Approximate values: calculated results with some random noise added.

The approximate HSE06 with spin–orbit coupling functional places the energy change on segregation from the bulk for Sn for Si in plane 1 (site 3, with 4 Ti and 2 Si as neighbours) at a contact of amorphous Ti0.50Si0.50 on Si, sample 7 at about 0.10 eV.
Modelling Ga substituting for Si in plane 4 (site 4, 4 Si neighbors) at the a-Ti0.50Si0.50/Si interface, sample 7 with approximate r²SCAN (VASP, relaxed), one finds that the energy change on segregation from the bulk is -0.43 eV.
The short answer is that the approximate HSE06 with spin–orbit coupling (Ansatz) energy change on segregation from the bulk for As substituting for Si in plane 3 (site 3, 4 Si neighbors) at the a-Y0.33Si0.67/Si interface, sample 4 is about -0.6 eV.
With approximate HSE06 (VASP, unrelaxed, k points: 2), the energy change on segregation from the bulk for Si-site B at the junction of amorphous Ti0.50Si0.50 with Si (sample no. 26, layer 2, site no. 2, local environment: 1 Ti, 4 Si) is about -1.0 eV.
At the approximate r²SCAN (VASP, relaxed) level, the energy change on segregation from the bulk for Si-site Sb at the junction of amorphous Ti0.50Si0.50 with Si (sample no. 10, layer 1, site no. 2, local environment: 2 Ti, 2 Si) is about -1.43 eV.
Density functional theory with approximate r²SCAN (VASP, relaxed) puts the energy change on segregation from the bulk for the C_Ge defect at film site 1 of Ge/a-Ni0.50Ge0.50 interface sample 3 (coordination environment: 3 Ni, 2 Ge) at 0.1 eV.
If approximate r²SCAN (Ansatz, on VASP's structure) is used for Se substituting for Ge in atomic layer 1 (site 7, coordinated by 3 Ti, 2 Ge and 1 Si) in wide sample 3 of the interface between Si0.5Ge0.5 and amorphous Ti0.50(Si,Ge)0.50, the resulting energy change on segregation from the bulk is -1.92 eV.
Our approximate HSE06 with spin–orbit coupling estimate of the energy change on segregation from the bulk for Si-site In at the junction of amorphous Hf0.50Si0.50 with Si (sample no. 4, layer 2, site no. 4, local environment: 1 Hf, 4 Si) is about -1.52 eV.
[approximate r²SCAN (VASP, relaxed)] The energy change on segregation from the bulk for S_Ge at film site 8 of the a-Ti0.62(Si,Ge)0.38/Si0.5Ge0.5 contact (9-fold Ti coordination, sample 3) is about -2.96 eV.
For substitutional In on Ge site 4 of plane 3, with 3 Ge and 1 Si nearest neighbors, in sample 3 of an amorphous Ti0.33(Si,Ge)0.67 contact to Si0.5Ge0.5, the energy change on segregation from the bulk expected from approximate r²SCAN (VASP, relaxed, spin orbit: False) is about -0.33 eV.
Note that the approximate HSE06 with spin–orbit coupling energy change on segregation from the bulk for substitutional P on Si site 1 (2 Ge and 2 Si neighbors) in layer 5 of the a-Ti0.33(Si,Ge)0.67/Si0.5Ge0.5 interface (sample 2) is about -0.71 eV.
For substitutional Sn on Si site 1 (1 Ge and 3 Si neighbors) in layer 4 of the a-Ti0.33(Si,Ge)0.67/Si0.5Ge0.5 interface (sample 4), approximate r²SCAN (Ansatz, on VASP's structure) gives the energy change on segregation from the bulk as -0.2 eV.
For Si-site In at the junction of amorphous Ti0.50Si0.50 with Si (sample no. 23, layer 2, site no. 2, local environment: 1 Ti, 4 Si), the energy change on segregation from the bulk expected from approximate r²SCAN (VASP, relaxed, spin orbit: False) is about -1.24 eV.
At the approximate r²SCAN (VASP, relaxed) level, the energy change on segregation from the bulk for Sn for Si in plane 1 (site 1, with 3 Ti, 2 Ge and 1 Si as neighbours) at a contact of amorphous Ti0.62(Si,Ge)0.38 on Si0.5Ge0.5, sample 3 is about -0.5 eV.
The table lists the approximate HSE06 with spin–orbit coupling energy change on segregation from the bulk for the Al-doped a-Ti0.50(Si,Ge)0.50/Si0.5Ge0.5 contact stack (sample 3, dopant substituted for Ge at site 13 of the amorphous film, local environment of 8 Ti and 1 Si) as -0.2 eV.
Next is P for Si in plane 5 (site 1, with 4 Si as neighbours) at a contact of amorphous Ti0.50Si0.50 on Si, sample 11, where approximate HSE06 with spin–orbit coupling puts the energy change on segregation from the bulk at 0.0 eV.
For a system consisting of the Sb impurity with 2 titanium and 7 silicon neighbours in a cavity of the amorphous Ti0.50Si0.50 overlayer contacting the Si substrate (site 1 of wide sample 2), the approximate r²SCAN (VASP, relaxed) energy change on segregation from the bulk is about -0.79 eV.
